Estimated by a model fitted to DFT

I4/mmm Pa(110) grown on P63/mmc MnSb(10-10); estimated r2SCAN+rVV10; work of separation: 2.7 J/m²
Sr(001) on an Al-ended Ti2AlC(0001) (211 MAX structure) substrate; estimated r2SCAN+rVV10 (remark: this method has passed no lab check, and failed one on pairs that react); work of separation: 1.2 J/m²